Machine-learning estimates, not calculations

lanthanum niobate (010) on platinum(II) sulfide (112) | ML-r²SCAN+rVV10 | work of separation: 0.93 J/m^2
α-W (111) on tin (101) | ML-r²SCAN+rVV10 | work of separation: 3.24 J/m^2
lithium (100) on tungsten disilicide (101) | ML-r²SCAN+rVV10 | work of separation: 2.31 J/m^2
aluminum (100) on potassium fluoride (100) | ML-r²SCAN+rVV10 (remark: this method failed a lab check: work of separation) | work of separation: 0.35 J/m^2